Formula & Functional & Remark & Young's modulus [GPa] \\
\hline
amorphous Ge7Ag13Te80 & ML-r2SCAN+rVV10 & a learned potential made the glass & 26 \\
non-crystalline B$_{68}$C$_{32}$ (at.%, mass density 2.656 g cm⁻³) & ML-r2SCAN+rVV10 & a learned potential made the glass & 431 \\
non-crystalline SiO$_2$–Al$_2$O$_3$–P$_2$O$_5$ (66.7 mol% SiO$_2$, 20.7 mol% Al$_2$O$_3$, 12.7 mol% P$_2$O$_5$) & ML-r2SCAN+rVV10 & a learned potential made the glass & 70 \\
amorphous Si35Ge30Hf26P9 oxide & ML-r2SCAN+rVV10 & a learned potential made the glass & 66 \\
non-crystalline Nb$_2$O$_5$–HfO$_2$–SiO$_2$–ZrO$_2$ (38.9 mol% Nb$_2$O$_5$, 33.3 mol% HfO$_2$, 19.4 mol% SiO$_2$, 8.3 mol% ZrO$_2$) & ML-r2SCAN+rVV10 & a learned potential made the glass & 82 \\
non-crystalline MgO–SnO$_2$–ZnO (44 mol% MgO, 41 mol% SnO$_2$, 15 mol% ZnO) & ML-r2SCAN+rVV10 & a learned potential made the glass & 127 \\
amorphous Ga52Zn37Sn11 oxide & ML-r2SCAN+rVV10 & a learned potential made the glass & 108 \\
amorphous Sn37Ga32Ba31 oxide & ML-r2SCAN+rVV10 & a learned potential made the glass & 74 \\
amorphous Hf51Si28Al12Zr9 oxide & ML-r2SCAN+rVV10 & a learned potential made the glass & 118 \\
non-crystalline SiO$_2$–HfO$_2$–Al$_2$O$_3$ (51.7 mol% SiO$_2$, 36 mol% HfO$_2$, 12.4 mol% Al$_2$O$_3$) & ML-r2SCAN+rVV10 & a learned potential made the glass & 94 \\
non-crystalline Ge$_{11}$Sb$_{42}$S$_{47}$ (at.%) & ML-r2SCAN+rVV10 & a learned potential made the glass & 23 \\
non-crystalline SiO$_2$–Li$_2$O (77.3 mol% SiO$_2$, 22.7 mol% Li$_2$O) & ML-r2SCAN+rVV10 & a learned potential made the glass & 67 \\